Machine-learning estimates, not calculations

cubic HfW$_2$ (111)/cubic LaCd (100) | estimated r2SCAN+rVV10 | work of separation 3.08 J/m²